Machine-learning estimates, not calculations

When tetragonal Ta2B(101) with a CsCl-type YbIn(100) overlayer is calculated with ML-predicted r2SCAN+rVV10, the work of separation is 3.28 J/m².
We ran ML-predicted r2SCAN+rVV10 on orthorhombic GeS(100) with a rhombohedral KLaO2(0001) overlayer and found that its work of separation is 0.19 J/m².
When Ir(111) on V2O5(001) (shcherbinaite structure) is calculated with ML-predicted r2SCAN+rVV10 (remark: this method failed a lab check: a work of adhesion's change between two substrates), the work of separation is 0.96 J/m².
We ran ML-predicted r2SCAN+rVV10 on fluorite ThO2(111) with a hexagonal Zr5Al3C(0001) overlayer (remark: this method failed a lab check: work of separation) and found that its work of separation is 1.66 J/m².
When CrB-type VB(101) with a K(110) overlayer is calculated with ML-predicted r2SCAN+rVV10 (remark: this method has passed no lab check, and failed one on pairs that react), the work of separation is 1.17 J/m².
We ran ML-predicted r2SCAN+rVV10 on Cmcm Nb2B3(010) on P-6m2 MoP(10-10) and found that its work of separation is 4.96 J/m².
We ran ML-predicted r2SCAN+rVV10 on cubic NaCl(110) with a wurtz-stannite AgCd2GaS4(100) overlayer and found that its work of separation is 0.4 J/m².
When fcc Pd(111) with an α-Ti3AlC2(0001) overlayer is calculated with ML-predicted r2SCAN+rVV10, the work of separation is 5.57 J/m².
When rhombohedral Fe2O3(0001) with a cubic LuRh2(111) overlayer is calculated with ML-predicted r2SCAN+rVV10 (remark: this method failed a lab check: work of separation), the work of separation is 4.46 J/m².
We ran ML-predicted r2SCAN+rVV10 on cubic RhSi(100) with a fcc Al(100) overlayer and found that its work of separation is 2.51 J/m².
When Im-3m Ta(110) on P4/mmm MnGa(001) is calculated with ML-predicted r2SCAN+rVV10, the work of separation is 4.72 J/m².
We ran ML-predicted r2SCAN+rVV10 on Fm-3m Cu(111) on P63/mmc Tl(10-11) and found that its work of separation is 1.73 J/m².
When R-3m RbDyS2(10-11) on I-42d MgSiAs2(110) is calculated with ML-predicted r2SCAN+rVV10, the work of separation is 0.61 J/m².
When cubic RhSi(111) with a hexagonal Zr(0001) overlayer is calculated with ML-predicted r2SCAN+rVV10, the work of separation is 4.8 J/m².
We ran ML-predicted r2SCAN+rVV10 on orthorhombic Ir3Si4(100) with a B2 TiRe(110) overlayer and found that its work of separation is 4.34 J/m².
We ran ML-predicted r2SCAN+rVV10 on Cmcm FeAl6(001) on Fm-3m SrSe(100) (remark: this method failed a lab check: work of separation) and found that its work of separation is 0.73 J/m².